ML estimates for possibly hypothetical materials.

1. S10H24F2GeAs2 (P1): ML-r2SCAN r2SCAN gap without SOC 3.32 eV
2. Si₃H₃₈C₂₁Se₂N₄Cl₆ (P1, triclinic): ML-r2SCAN r2SCAN gap without SOC 2.65 eV
3. SrAl₃B₃C₅ (P2₁/c, monoclinic): ML-r2SCAN r2SCAN gap without SOC 1.00 eV
4. Cs₅In(Sb₂Se₆)₂ (P4₂/m, tetragonal): ML-r2SCAN r2SCAN gap without SOC 1.69 eV
5. K₂MgZnP₂ (Ibam, orthorhombic): ML-r2SCAN r2SCAN gap without SOC 1.82 eV
6. MgTaCdIrS₆ (Cm, monoclinic): ML-r2SCAN r2SCAN gap without SOC 0.86 eV
7. AgAl₅Se₈ (P-42m, tetragonal): ML-r2SCAN r2SCAN gap without SOC 1.83 eV
8. Sr₄Cu₃O₉ (P1, triclinic): ML-r2SCAN r2SCAN gap without SOC 0.56 eV
9. LiSr₂CuP₂ (P-6m2, hexagonal): ML-r2SCAN r2SCAN gap without SOC 0.72 eV
10. BaGaInS₄ (P4/nbm, tetragonal): ML-r2SCAN r2SCAN gap without SOC 2.69 eV
11. Ba₃YPb₂I₄Cl₁₀ (C2/c, monoclinic): ML-r2SCAN r2SCAN gap without SOC 0.82 eV
12. K₂CeHgSe₄ (P2/m, monoclinic): ML-r2SCAN r2SCAN gap without SOC 0.63 eV
13. Ba₂Zn₇O₁₈ (P-1, triclinic): ML-r2SCAN r2SCAN gap without SOC 2.37 eV
14. ZnBi2O4 (Cm): ML-r2SCAN r2SCAN gap without SOC 1.92 eV
15. GaCl2 (R3c): ML-r2SCAN r2SCAN gap without SOC 4.17 eV
16. Ta2Pd3Se8 (Pbam): ML-r2SCAN r2SCAN gap without SOC 0.76 eV
17. SrMgSiO₄ (Pnma, orthorhombic): ML-r2SCAN r2SCAN gap without SOC 5.02 eV
18. K2WSe3S (C2/m): ML-r2SCAN r2SCAN gap without SOC 1.51 eV
19. HgSbO₃ (P-31m, trigonal): ML-r2SCAN r2SCAN gap without SOC 1.80 eV
20. Ca₂Ta₂O₇ (Fd-3m, cubic): ML-r2SCAN r2SCAN gap without SOC 2.67 eV
21. TlZnF₃ (P6₃/mmc, hexagonal): ML-r2SCAN r2SCAN gap without SOC 4.36 eV
22. MgGeS3 (C2/m): ML-r2SCAN r2SCAN gap without SOC 1.96 eV
23. RbIO₃ (Amm2, orthorhombic): ML-r2SCAN r2SCAN gap without SOC 3.31 eV
24. ZrNF (P2₁/m, monoclinic): ML-r2SCAN r2SCAN gap without SOC 2.28 eV
25. TlY(IO₃)₄ (Cc, monoclinic): ML-r2SCAN r2SCAN gap without SOC 3.69 eV
26. K₅Rb(CO₃)Se₃ (P-1, triclinic): ML-r2SCAN r2SCAN gap without SOC 2.69 eV
27. BaHfPdAs₂ (I-4m2, tetragonal): ML-r2SCAN r2SCAN gap without SOC 0.24 eV
28. KLi₂LaP₂ (P-3m1, trigonal): ML-r2SCAN r2SCAN gap without SOC 1.30 eV
29. SrCuH₃ (Cmc2₁, orthorhombic): ML-r2SCAN r2SCAN gap without SOC 1.61 eV
30. PtC₁₀N₂H₁₀Cl₂ (P-1, triclinic): ML-r2SCAN r2SCAN gap without SOC 2.43 eV
31. MgZnSnSe₄ (I-4, tetragonal): ML-r2SCAN r2SCAN gap without SOC 1.75 eV
32. C₁₀H₁₆Zn₂ (C2/c, monoclinic): ML-r2SCAN r2SCAN gap without SOC 4.17 eV